At the ML-DFT-r2SCAN level, triclinic LiTiGeMoPt2 (P1) shows a mean linear thermal expansion at 300 K of 8.4 ppm/K.